Surrogate-model predictions

| compound | method | W_sep [J/m²] |
|---|---|---|
| cubic LaMg₂(110) on cubic Nb₃Ge(110) | ML-r2SCAN+rVV10 | 2.66 |
| F-43m NiMnSb(100) on Pm-3m YMg(110) | ML-r2SCAN+rVV10 | 2.81 |